# Machine-learning estimates for materials that may not exist

## K2Se (110) (Fm-3m) on top of Rh (111) (Fm-3m), coincidence cell 2
ML-r2SCAN+rVV10 results
remark: this method failed a lab check
work of separation (WoS): 1.28 J m-2

## BiFe7O12 (space group No. 2)
ML-r²SCAN results
modulus of rigidity (G): 65 GPa

## ZnO/Al0.25Ga0.75N on GaN(0001)
ML-HSE06 + spin-orbit coupling results
remark: this method failed a lab check
CBM of Al0.25Ga0.75N relative to ZnO: 0.65 eV

## Ta14AlSi (space group No. 12)
ML-r²SCAN results
intraband plasma frequency: 3.28 eV